ML estimates (not first-principles results)

Q: What does ML-DFT (r2SCAN) give for the a-SiO2/a-HfO2 heterostructure with a ternary oxide interlayer of 75 cation% Y and 25 cation% Hg (remark: a learned potential made the glass; this method failed a lab check; the HfO2 is largely crystalline)?
A: The gate threshold voltage shift is -0.673 V.

Q: What does ML-DFT (r2SCAN) give for Rb3TlAu6Se5 in P-62c, #190?
A: The B0 is 18.1 GPa.

Q: What does ML-DFT (r2SCAN) give for the Zr2HfC3 (10-1) surface in C2/m, #12?
A: The surface energy σ is 1.77 J/m2.

Task: estimate the ML-DFT (r2SCAN) result for Na4FeCoO4 in Pna21, #33.
Answer: effective mass of electrons 1.15 m_0

Task: estimate the ML-r²SCAN+U result for Co2I3Cl3F8 in Ibam, #72.
Answer: B0 23.6 GPa

Task: estimate the ML-r²SCAN+U result for the (120) surface of CrTa2O5N in Pmn21 (from the bulk band edges).
Answer: ionization energy 6.56 eV

Q: What does ML-DFT (r2SCAN) give for BaAg6Sn4 in P-6m2, #187?
A: The B0 is 67 GPa.

Q: What does ML-DFT (r2SCAN) give for ordered Mg0.75Zn0.25O in Pc, #7?
A: The effective mass of electrons is 0.36 m_0.

Task: estimate the ML-DFT (r2SCAN) result for the Nb3GaC2 (10-10) surface in P63/mmc, #194.
Answer: E_ads(S) from r2SCAN -2.25 eV

Q: What does ML-HSE06+SOC give for In0.25Ga0.75N/Al0.125Ga0.875N on InN(0001) (remark: this method failed a lab check)?
A: The VBO (In0.25Ga0.75N − Al0.125Ga0.875N) is 0.12 eV.

Task: estimate the ML-hybrid DFT (HSE06) result for Ni5AlP in P4/mmm, #123.
Answer: predicted Eg 0.00 eV

Task: estimate the ML-r²SCAN with HSE06 band edges result for titanium diboride/gallium nitride (0001) (remark: this method failed a lab check).
Answer: Schottky barrier to the conduction band 1.43 eV

Task: estimate the ML-r²SCAN+rVV10 result for iron(II,III) oxide (111) (Fd-3m) grown on Ir2Si (001) (Pnma) (remark: this method failed a lab check).
Answer: work of separation 2.65 J/m2

Task: estimate the ML-DFT (r2SCAN) result for ScRh3/germanium (110).
Answer: interface energy -0.46 J/m2

Q: What does ML-DFT (r2SCAN) give for the (01-12) surface of InH3 (indium trihydride) in R-3c, #167?
A: The surface energy σ is 0.22 J/m2.

Task: estimate the ML-r²SCAN+rVV10 result for CaY3Te3I2 in R3m, #160.
Answer: modulus of rigidity (G) 15.7 GPa